These calculated values have been blurred a little, so none is exact.

According to approximate r2SCAN, the E(Ga site, 2nd In0.25Ga0.75N atomic layer) − E(main interface site) for Mg in place of Ga or In at the interface of In0.25Ga0.75N on GaN(0001) (2.85×10¹⁴ per cm²) equals 0.03 eV.
System: the strontium sulfide (100)/LiRhO2(10-14) heterojunction; functional: approximate r²SCAN+rVV10 with HSE06 band edges; conduction band offset Ec(SrS) − Ec(LiRhO2): about -0.62 eV.
When the boron dopant replacing germanium at site 3 of atomic plane 3 (coordinated by 2 Ge and 2 Si) at the interface between Si0.5Ge0.5 and amorphous Ti0.50(Si,Ge)0.50, sample 3 is treated with approximate r²SCAN (VASP, unrelaxed, k points: 4), the bulk-to-site segregation energy is 0.13 eV.
Turning to wide sample 1 of the contact of amorphous Ti0.50Si0.50 on silicon with Si replaced by Se at plane 4, site 1 (4 Si neighbours), the approximate r²SCAN (Ansatz, on VASP's structure) bulk-to-site segregation energy amounts to about -1.5 eV.
Evaluating the (2+/+) thermodynamic transition level below the conduction band edge for C replacing O adjacent to Mg replacing Al in alpha-alumina (R-3c, no. 167) with approximate HSE06 gives 5.05 eV.
For the migration barrier within the (0 0 1) plane for the In–vacancy pair moving on the La sublattice in hexagonal lanthanum oxide (P-3m1, no. 164, triply negative), the approximate HSE06 value is about 2.25 eV.
If approximate r²SCAN+rVV10 with HSE06 band edges is used for Hf5Te4(110) on a strontium oxide (100) substrate (remark: this method failed a lab check: a barrier's change between two metals on one substrate), the resulting hole barrier height is about 4.2 eV.
The value we adopt for the approximate HSE06 Eb (neutral pair from neutral constituents, positive means attraction) of In replacing Zn adjacent to a Zn vacancy in wurtzite zinc oxide is about 2.73 eV.
Approximate r2SCAN E_seg,min for W alloyed with Y (T = 800 K): -1.9 eV.
Applied to the Ti–vacancy pair moving on the Ir sublattice in fcc iridium (Fm-3m, no. 225), approximate r2SCAN gives the activation energy of diffusion as 4.50 eV.
Density functional theory with approximate HSE06 puts the Eb (neutral pair from neutral constituents, positive means attraction) for Mg replacing Ga adjacent to interstitial Li in ZB gallium arsenide at about 1.78 eV.
For the segregation energy per defect of a Σ17(410) Cu GB (variant 2) with C_i in void 2, approximate r²SCAN (Ansatz, on a learned potential's structure, mesh ang: 32) yields about -0.80 eV.
Entry for the Al0.25Ga0.75As/GaAs(001) heterostructure with an interfacial As atom replaced by Se (0.78×10¹⁴/cm²): approximate r2SCAN interfacial segregation energy relative to bulk GaAs = 0.0 eV.
System: the Sn–vacancy pair moving on the Ti sublattice in anatase titanium dioxide (I4_1/amd, no. 141, net charge -4) (remark: The r2SCAN search in 96 sites also met a path whose top is at only about 2.1 eV); functional: approximate r2SCAN; maximum saddle-point energy of jumps in which the solute moves: 2.41 eV.
Approximate HSE06 | the Al0.25Ga0.75As/GaAs(001) heterojunction with an interfacial Cl interstitial (1.56×10¹⁴/cm²) | interstitial energy in the GaAs interior with respect to the main interface site | about 0.26 eV
